These calculated values have been blurred a little, so none is exact

crystal; space group; system; theory; remark; result
β-Ga2O3; C2/m; Zr on Ga's site next to a vacancy of Ga; approximate HSE06; "Zr_Ga–v_Ga(+2) can rearrange into a lower defect; the host may rearrange around Zr_Ga–v_Ga(+2); Zr_Ga–v_Ga can rearrange into a lower defect; v_Ga(+1) can rearrange into a lower defect; the host may rearrange around v_Ga(+1); v_Ga can rearrange into a lower defect"; binding energy (positive if they attract) (Zr_Ga(+1) + v_Ga(+1) → Zr_Ga–v_Ga(+2)) 0.06 eV
θ-aluminum(III) oxide; #12; migration of the He interstitial, q = 0; approximate HSE06; -; migration barrier (along [0 1 0]) 0.72 eV